Output of a DFT surrogate (not first-principles results)

When TiAgCa$_{2}$O$_{6}$ (#146) is calculated with ML-r2SCAN, the average electron effective mass is 3.6 m_e.

When InTlSiS$_{4}$ (#148) is calculated with ML-r2SCAN+rVV10, the average electron effective mass is 0.81 m_e.

When SrH$_{2}$ (strontium hydride) (#62) is calculated with ML-r2SCAN, the average electron effective mass is 0.74 m_e.

When Ti$_{2}$Gd$_{4}$Ge$_{2}$S$_{7}$O$_{7}$ (#5) is calculated with ML-r2SCAN+U, the average electron effective mass is 2.18 m_e.

When K2SrPaSe4 (P2/m) is calculated with ML-r2SCAN+rVV10, the average electron effective mass is 6.0 m_e.

We ran ML-r2SCAN on Zn2GeS4 (I-42m) and found that its average electron effective mass is 0.41 m_e.

We ran ML-r2SCAN+rVV10 on OsHCl$_{6}$ (#2) and found that its average electron effective mass is 6.2 m_e.

When CeLiSe$_{2}$ (#14) is calculated with ML-r2SCAN+U, the average electron effective mass is 15.1 m_e.